Estimates, from a fitted model

Columns: ML-estimated volume per atom [Å³]; ML-estimated Debye temperature [K]
Ba3YCoMoWO12 14.15 342
BrClH4O5Sr 13.11 259
Cr2Li4MnO13Sm2 11.91 422
HfAgPH6C2O5 10.57 282
YHSeO5 12.09 401
AgCsN2O6 15.79 171
Ba6Br2O12PtRu2 19.14 252
Rb2Cd2Se3O12 (space group P212121) 16.15 257